Estimated by a model fitted to DFT

Compound & Functional & Ideal work of separation (W_sep) [J m⁻²] \\
\hline
NdTe(100)/Gd2BiO2(001) interface & ML-r2SCAN+rVV10 & 1.72 \\